Surrogate-model predictions

Task: estimate the ML-estimated HSE06 result for Nb on the Si sublattice paired with As occupying one O site at nearest-neighbour distance in low quartz (SiO2) (remark: shallow levels aren't counted).
Answer: ε(+2/+1) above the valence band maximum 1.69 eV

Task: estimate the ML-estimated HSE06 result for the Si_Y-Cu_i complex in bixbyite Y2O3 (remark: shallow levels aren't counted).
Answer: transition level for +3/+2 relative to the VBM 1.97 eV

Task: estimate the estimated HSE06 result for the V_O-Cu_i pair in monoclinic HfO2 (remark: shallow levels aren't counted).
Answer: transition level above valence band (+1/0) 4.88 eV

Q: What does surrogate HSE06 give for a complex of fluorine substituting for oxygen and tantalum at a silicon site in zircon (ZrSiO4) (remark: shallow levels aren't counted)?
A: The -2/-3 ionization level above the VBM is 6.42 eV.